Rough figures, taken from calculations and perturbed at random.

According to approximate r2SCAN, the metastable charge-state transition level (1-/2-) referenced to the VBM for the N_O-W_Hf complex in ordered Hf0.5Zr0.5O2 (Pc, monoclinic, ordered alloy structure) (remark: a level of N_O–W_Hf may be missing) equals about 4.59 eV.
Method: approximate r2SCAN; property: metastable charge-state transition level (0/1-) referenced to the VBM; structure: F on O's site next to Ta on Hf's site in HfZrO4 (Pc, an ordered alloy); value: about 4.07 eV.
For the La_Zr-La_Zr complex in ordered Hf0.5Zr0.5O2 (Pc, monoclinic, ordered alloy structure), the metastable charge-state transition level (1-/2-) referenced to the VBM expected from approximate r2SCAN is about 0.15 eV.
Entry for Ge on Si's site next to interstitial H in alpha-quartz SiO2 (P3221): approximate r2SCAN metastable charge-state transition level (0/1-) referenced to the VBM = 3.43 eV.
We report the approximate r2SCAN metastable charge-state transition level (1+/0) referenced to the VBM for the Sr_Zr-Ta_Zr complex in monoclinic zirconia (P2_1/c, monoclinic) (remark: the host may rearrange around Sr_Zr–Ta_Zr(+1)) as about 0.7 eV.
For the Al_Sc-V_Sc complex in bixbyite scandium oxide, the approximate r2SCAN metastable charge-state transition level (0/1-) referenced to the VBM is about 1.51 eV.
The metastable charge-state transition level (4-/5-) referenced to the VBM that approximate r2SCAN assigns to the Ge_Si-P_Si complex in beta-silicon nitride (remark: Ge_Si–P_Si(-5) has rearranged away from the named sites; some electrons of Ge_Si–P_Si(-5) may be the host's own; Ge_Si–P_Si(-5) may not be converged) is 4.52 eV.
